Output of a DFT surrogate (not first-principles results)

Calculations on MgScInSn4O12 [P-1] with ML-r2SCAN yield a modulus of rigidity of 79 GPa. With ML-r2SCAN, we obtain for Be3Zn2Mo5C10 [R-3m] a predicted VBM–CBM gap of 0.00 eV. With ML-r2SCAN+rVV10, we obtain for a neutral Te vacancy in Ag2BeSiTe4 [#121] (Te-rich limit) a ΔE_f of 1.74 eV. Calculations on Li10FeCuO6 [#164] with ML-r2SCAN, quasi-harmonic to first order yield a direction-averaged linear expansion coefficient α_L(300 K) computed with the r2SCAN functional of 21.3 ppm/°C. Calculations on C14H11NO3S [#2] with ML-r2SCAN yield an optical permittivity ε_opt of 3.06. Calculations on amorphous Si29N29Zr36H6 (2.965 g/cm3) with ML-r2SCAN (remark: a learned potential made the glass) yield a low-frequency dielectric constant of 18.1. Calculations on the (210) surface of RbPtO3 [Pm-3m] with ML-r2SCAN+rVV10 yield a surface formation energy of 0.78 J/m². With ML-r2SCAN, we obtain for Y3Ge2In4 [#12] a K_0 of 66 GPa. Calculations on a neutral Zr vacancy in ZrZn11Al [#12] (Zr-rich limit) with ML-r2SCAN yield a ΔE_f of 2.67 eV. Calculations on Y6Mg5Sn3Au [Cc] with ML-r2SCAN yield a bare plasma frequency ω_pl of 1.93 eV. Calculations on LuMoO4F [P-1] (at 300 K) with ML-r2SCAN yield an isotopically pure κ_ph of 2.70 W/mK. With ML-r2SCAN, we obtain for LaYCoAlO6 [C2/m] an isotopically pure average lattice thermal conductivity at 300 K (r2SCAN, BTE) of 5.9 W/mK. Calculations on SrLaGa8IrPd [#51] with ML-r2SCAN yield a bare plasma frequency ω_pl of 3.67 eV. With ML-r2SCAN+rVV10, we obtain for the (001) surface of Ba14Zn3Hg7Te16S15 [P1] (from the bulk band edges) an IP of 4.99 eV. Calculations on As on S's site in InS [Pnnm] (in the growth that favours it most) with ML-r2SCAN with HSE06 band edges (remark: further charges may be stable) yield a formation energy with the Fermi level at midgap of 1.03 eV. With ML-HSE06, we obtain for CaGa2P2 [#166] a predicted VBM–CBM gap of 0.57 eV. Calculations on SrTa4Si3O17 [#38] with ML-r2SCAN yield a hole eff. mass of 3.7 m_e. Calculations on ZrS [#166] with ML-PBEsol yield a bulk resistivity at room temperature of 62 μΩ cm. Calculations on In0.875Ga0.125As0.4375P0.5625/In0.3125Al0.6875As0.75P0.25 on Si0.375Ge0.625(001) with ML-HSE06+SOC (remark: this method failed a lab check) yield a valence-band offset (In0.875Ga0.125As0.4375P0.5625 minus In0.3125Al0.6875As0.75P0.25) of 0.34 eV. Calculations on amorphous As54Ge11Se35 with ML-r2SCAN+rVV10 (remark: a learned potential made the glass) yield a formation energy E_f of 0.00 eV per atom. With ML-HSE06+SOC, we obtain for Si1−xGex (x = 0.3125)/Si1−xSnx (x = 0.0625) on a (110) Si0.75Ge0.25 substrate (remark: this method failed a lab check) a conduction-band offset (Si0.9375Sn0.0625 minus Si0.6875Ge0.3125) of -0.14 eV. With ML-r2SCAN with HSE06 band edges, we obtain for S on As's site in Al2AsP [P-4m2] (in the growth that favours it most) (remark: further charges may be stable) a formation energy with the Fermi level at midgap of -0.04 eV. With ML-r2SCAN, we obtain for amorphous Ni83Cu13B4 (remark: a learned potential made the glass; the modulus is about 15% above a fully relaxed glass's) a modulus of elasticity in tension of 121 GPa. Calculations on Cd(0001) on LaAlO3(11−20) (rhombohedral perovskite structure) with ML-r2SCAN+rVV10 (remark: this method failed a lab check) yield an interfacial work of separation of 0.63 J/m². With an ML model of the study of adsorption in HSE06+D4 (starting from r2SCAN's structures), we obtain for a CaPa3Al3Ni3Pd2(11-3) slab [#12] a HSE06-D4 adsorption energy of OH of -2.15 eV. With ML-r2SCAN, we obtain for the (100) surface of Sr2US4 [Pbam] (from the bulk band edges) an IP of 4.53 eV. With ML-r2SCAN+rVV10, we obtain for a K2InSb(001) slab [#57] a surface formation energy of 0.34 J/m². With an ML model of the study of adsorption in HSE06+D4 (starting from r2SCAN's structures), we obtain for a Nb3Zn2In2O13(201) slab [#5] a HSE06-D4 E_ad of H of -2.72 eV. Calculations on AcBiTl [#186] with ML-r2SCAN+rVV10 yield a predicted VBM–CBM gap of 0.00 eV. Calculations on Os11NaClO47 [#1] with ML-HSE06 yield a predicted VBM–CBM gap of 2.69 eV. With an ML model of a dielectric-dependent hybrid+SOC, we obtain for potassium niobate/KTaxNb1−xO3 (x = 0.75) on a (001) Ba0.5Pb0.5HfO3 substrate (remark: this method failed a lab check) a valence-band offset (KNbO3 minus KTa0.75Nb0.25O3) of 0.20 eV. With ML-HSE06, we obtain for a Hf dopant on a Lu site in Lu2NiO5 [#55] (remark: further charges may be stable) a transition level ε(0/−) measured from the VBM of 1.99 eV.